Machine-learning estimates, not calculations

Within ML-r2SCAN+rVV10, BAs(100) deposited on AuI(001) is found to have a work per unit area to separate the interface into two free surfaces of 0.3 J m-2.
Within ML-r2SCAN+rVV10, TaAs₂(201̄) deposited on NaN₃(011̄2) (remark: this method failed a lab check: work of separation) is found to have a work per unit area to separate the interface into two free surfaces of 0.4 J m-2.
Within ML-r2SCAN+rVV10, MoSi₂(110) deposited on NdHg(100) is found to have a work per unit area to separate the interface into two free surfaces of 2.7 J m-2.
Within ML-r2SCAN+rVV10, Fm-3m Pd(111) on P63/mmc MoS2(0001) (remark: this method failed a lab check: work of separation) is found to have a work per unit area to separate the interface into two free surfaces of 1.5 J m-2.
Sr(0001) deposited on SrAg₅(101̄0) was studied in ML-r2SCAN+rVV10, where its work per unit area to separate the interface into two free surfaces equals 1.5 J m-2.
TaRuSb(100) deposited on PbS(110) was studied in ML-r2SCAN+rVV10, where its work per unit area to separate the interface into two free surfaces equals 1.6 J m-2.
Within ML-r2SCAN+rVV10, TiIr₃(110) deposited on Ta₅B₆(010) is found to have a work per unit area to separate the interface into two free surfaces of 5.8 J m-2.
Within ML-r2SCAN+rVV10, Cr₃C₂(001) deposited on Pa(110) is found to have a work per unit area to separate the interface into two free surfaces of 4.5 J m-2.
hexagonal Co(101̄1) deposited on CaMg₂Bi₂(0001) was studied in ML-r2SCAN+rVV10 (remark: this method failed a lab check: work of separation), where its work per unit area to separate the interface into two free surfaces equals 1.6 J m-2.
Within ML-r2SCAN+rVV10, BeO(101̄0) deposited on Sr₂Sn(001) is found to have a work per unit area to separate the interface into two free surfaces of 0.9 J m-2.
Li₂SiO₃(100) covered by Sr(111) was studied in ML-r2SCAN+rVV10 (remark: this method failed a lab check: a work of adhesion's change between two substrates), where its reversible work per unit area to separate the interface into two free surfaces equals 0.4 J m-2.
TbMg(100) deposited on LuIr₂(110) was studied in ML-r2SCAN+rVV10, where its work per unit area to separate the interface into two free surfaces equals 3.9 J m-2.
Within ML-r2SCAN+rVV10, I4/mcm CuAl2(110) on P63/mmc Tb(0001) is found to have a work per unit area to separate the interface into two free surfaces of 3.1 J m-2.
Cu₂SnTe₃(101) deposited on AlTi₄N₃(0001) was studied in ML-r2SCAN+rVV10, where its work per unit area to separate the interface into two free surfaces equals 3 J m-2.
C54-structured TiSi₂(111) covered by TiAl(101) was studied in ML-r2SCAN+rVV10 (remark: this method has passed no lab check, and failed one on pairs that react), where its reversible work per unit area to separate the interface into two free surfaces equals 3 J m-2.
Within ML-r2SCAN+rVV10, Ir(111) on PtSi(210) (MnP structure) (remark: this method has passed no lab check, and failed one on pairs that react) is found to have a reversible work per unit area to separate the interface into two free surfaces of 3.6 J m-2.